Rough figures, taken from calculations and perturbed at random

Crystal  Space group  System  Functional  Remark  Result
hexagonal La2O3  P-3m1  Ge on La's site next to a vacancy of La  approximate HSE06  some electrons of Ge_La–v_La(-6) may be the host's own; Ge_La–v_La(-6) may not be converged; Ge_La–v_La can rearrange into a lower defect; the host may rearrange around Ge_La–v_La(-6)  binding energy (positive if they attract) (Fermi level at the conduction band's bottom) -0.54 eV
zinc-blende GaP  F-43m  Te on P's site next to Te on P's site  approximate HSE06  the host may rearrange around Te_P–Te_P(0)  binding energy (positive if they attract) (between neutral defects) 0.41 eV
diamond cubic Si  Fd3̄m, #227  substitutional Sb adjacent to substitutional Te  approximate HSE06  -  binding energy (positive if they attract) (Sb_Si(+1) + Te_Si(+1) → Sb_Si–Te_Si(+2)) -0.21 eV
4H-SiC  -  Ga substituting for Si adjacent to Ti substituting for Si  approximate HSE06  -  binding energy (positive if they attract) (Fermi level at the conduction band's bottom) -0.24 eV
zinc-blende GaAs  -  N substituting for As adjacent to Si substituting for As  approximate HSE06  -  binding energy (positive if they attract) (Fermi level at mid-gap) -0.26 eV
diamond-cubic Ge  Fd3̄m, #227  substitutional Ga adjacent to substitutional In  approximate HSE06  -  binding energy (positive if they attract) (Ga_Ge(-1) + In_Ge(-1) + 2 h⁺ → Ga_Ge–In_Ge(0)) -0.41 eV
hexagonal BN  -  Si substituting for B adjacent to a vacant B site  approximate HSE06  Si_B–v_B(+1) has rearranged away from the named sites; v_B can rearrange into a lower defect  binding energy (positive if they attract) (Si_B(+1) + v_B(0) → Si_B–v_B(+1)) 2.19 eV
zinc-blende ZnS  F4̄3m, #216  Al substituting for Zn adjacent to Cl substituting for S  approximate HSE06  Al_Zn–Cl_S(+2) is lower with its parts further apart  binding energy (positive if they attract) (Al_Zn(+1) + Cl_S(+1) → Al_Zn–Cl_S(+2)) -0.45 eV
CaF2  Fm-3m  O on F's site next to Y on Ca's site  approximate HSE06  -  binding energy (positive if they attract) (O_F(0) + Y_Ca(+1) → O_F–Y_Ca(+1)) 0.53 eV
zinc-blende AlAs  F4̄3m, #216  Te substituting for As adjacent to a H interstitial defect  approximate HSE06  -  binding energy (positive if they attract) (Fermi level at mid-gap) 0.88 eV
bixbyite Y₂O₃  -  Al substituting for Y adjacent to an O interstitial  approximate HSE06  -  binding energy (positive if they attract) (Al_Y(0) + O_i(0) → Al_Y–O_i(0)) 0.62 eV
rutile (TiO₂)  -  F substituting for O adjacent to a vacant Ti site  approximate HSE06  sensitive to the host's soft mode; F_O–v_Ti can rearrange into a lower defect  binding energy (positive if they attract) (F_O(+1) + v_Ti(-4) → F_O–v_Ti(-3)) 0.48 eV